Surrogate-model predictions

Formula	Functional	Remark	Work of interfacial separation per unit area [J m⁻²]
NiAl(110)–Al2SiO5(001) interface	surrogate r2SCAN+rVV10	this method failed a lab check: a work of adhesion's change between two substrates	1.06